# Values estimated by a neural network for possibly hypothetical materials (not calculations)

Formula; Space group; Case; Method; Remark; Result
Sr2V6CuO18; R3, #146; -; ML-r2SCAN; -; average electron effective mass 16.1 m0
(10-12)-oriented NaCaAlF6 surface; P-31c, #163; from the bulk band edges; ML-HSE06; -; ionization potential (IP) 10.81 eV
amorphous 69.3SiO2–13.6Bi2O3–17HfO2 (mol%); -; -; ML-r²SCAN+rVV10; a learned potential made the glass; formation energy -2.75 eV per atom
HfZr6TiCu8; Cm, #8; -; ML-r2SCAN; -; predicted band gap Eg 0.00 eV
1L GaS on a Cu (100) electrode; -; -; ML-r²SCAN+rVV10 with HSE06 band edges; this method failed a lab check; electron barrier height 0.59 eV
amorphous Sc0.7Si0.3O1.65 on monolayer MoTe2; -; -; ML-r²SCAN with hybrid band edges; "a learned potential made the glass; this method failed a lab check"; conduction band discontinuity (Sc0.7Si0.3O1.65 relative to MoTe2) 2.13 eV
amorphous Ba2Sm2O5/4H-SiC; -; -; ML-r²SCAN with hybrid band edges; "a learned potential made the glass; this method failed a lab check; 4f levels left out"; conduction band discontinuity (Ba2Sm2O5 relative to 4H-SiC) -0.39 eV
amorphous Si16Zn5S79; -; -; ML-r²SCAN with HSE06's shift; "a learned potential made the glass; this method failed a lab check"; predicted Tauc gap 2.56 eV
1L SnSe2 on a Ga (010) electrode; -; -; ML-r²SCAN+rVV10; -; unrelaxed work of separation W_sep 4.60 J/m2
(310)-oriented Ba2PtPuO6 surface; C2/m, #12; -; ML-r2SCAN; -; ionization potential (IP) 4.60 eV
(010)-oriented Be4S3Se surface; Fmm2, #42; -; ML-r²SCAN+rVV10; -; surface energy 0.76 J/m2
AlGaSi3N8; P4212, #90; -; ML-r2SCAN; -; high-frequency dielectric constant 4.45
ZrC2O6; R3; -; ML-r2SCAN; -; hole eff. mass 3.9 m0
LuGeBO5; P31, #144; B–Ge antisite pair, charge: 0; ML-r2SCAN; -; antisite pair formation energy (nearby sites) 1.34 eV
CaSn; Cmcm; (110) surface; ML-r2SCAN; -; E_vac − EF 2.31 eV
β-(Al0.375Ga0.625)2O3/β-(Al0.75Ga0.25)2O3 heterostructure on a (001) β-In0.25Ga1.75O3 substrate; -; -; an ML model of a dielectric-dependent hybrid with spin–orbit coupling; this method failed a lab check; VBM of β-Al0.75Ga1.25O3 relative to β-Al1.5Ga0.5O3 0.24 eV
SiB6; Cmce; -; ML-r2SCAN; -; incompressibility 181 GPa
Pnma YScO3(100) on P63/m Si3N4(10-10), fit 2; -; -; ML-r²SCAN+rVV10 with HSE06 band edges; -; VBM of YScO3 relative to Si3N4 -1.82 eV
Cu2PSe3; Imm2; (010) surface; an ML model of the study of adsorption in HSE06 (starting from r²SCAN+rVV10's structures); -; energy of adsorption of CO from the Heyd–Scuseria–Ernzerhof (HSE06) functional -0.42 eV
SmGeZn2; Cmcm; -; ML-r2SCAN; -; E_form -0.57 eV per atom
bilayer PbF4; -; -; ML-r²SCAN+rVV10; this method failed a lab check; work of separation W_sep 0.437 J/m2
Be2SiO4; Fdd2; -; ML-HSE06; -; high-frequency dielectric constant 2.70
Sc3SePo3; I4132, #214; Po–Se antisite pair, charge: 0; ML-r2SCAN; -; antisite pair formation energy (nearby sites) 0.05 eV
GaAsSb (56.25% Sb)/In0.3125Al0.6875As0.9375P0.0625 heterostructure on a (001) GaAs substrate; -; -; ML-HSE06 with spin–orbit coupling; this method failed a lab check; CBM of In0.3125Al0.6875As0.9375P0.0625 relative to GaAs0.4375Sb0.5625 -0.01 eV
amorphous Sr0.77Y0.23O0.743N0.248; -; -; ML-r²SCAN+rVV10; a learned potential made the glass; volumetric mass density 4.46 g/cm^3
NdSc(BO3)2; R-3; (01-12) surface; ML-r2SCAN; -; surface energy 0.95 J/m2
(10-11)-oriented ZrCuP surface; P-6m2, #187; -; ML-r2SCAN; -; E_vac − EF 3.84 eV
Na3MnCo4O9; P63mc, #186; -; ML-r²SCAN+U; -; modulus of elasticity in shear 69 GPa
LaZrIn2Ge6N13; Pm, #6; neutral vacant nitrogen site, in the nitrogen-rich limit; ML-r2SCAN; -; ΔEf 0.89 eV
amorphous Si66Ta34 oxynitride with 34% N; -; -; ML-HSE06; a learned potential made the glass; predicted E_gap (incl. tail states) 3.29 eV
Cu (111) [Fm-3m] on top of ZnAs (001) [Pbca], fit 3; -; -; ML-r²SCAN+rVV10 with HSE06 band edges; this method failed a lab check; electron barrier height 0.74 eV
Fm-3m BaTe(100) on I41/amd TiO2(101), fit 3; -; -; ML-r²SCAN+rVV10; this method failed a lab check; W_sep 0.53 J/m2